These calculated values have been blurred a little, so none is exact

## alpha-Al2O3 (space group R-3c), vacancy of Al next to interstitial H
approximate hybrid DFT (HSE06) results
remark: the host may rearrange around v_Al–H_i(+1); v_Al can rearrange into a lower defect
binding energy (Va_Al^{0} + H_i^{+1} ⇌ (Va_Al-H_i)^{+1}, isolated defects minus complex): 2.01 eV

## baddeleyite-type hafnium(IV) oxide, Y-Zr pair (Y_Hf–Zr_Hf)
approximate hybrid DFT (HSE06) results
binding energy (neutral pair from neutral constituents, isolated defects minus complex): -0.22 eV

## elemental silicon-I, Ge-Pt pair (Ge_Si–Pt_Si)
approximate hybrid DFT (HSE06) results
binding energy (neutral pair from neutral constituents, isolated defects minus complex): -0.42 eV

## α-quartz silicon(IV) oxide (space group P3221), C-Li pair (C_O–Li_i)
approximate hybrid DFT (HSE06) results
remark: the host may rearrange around C_O–Li_i(+3); C_O–Li_i(+3) may not be converged
binding energy (C_O^{+2} + Li_i^{+1} ⇌ (C_O-Li_i)^{+3}, isolated defects minus complex): -1.49 eV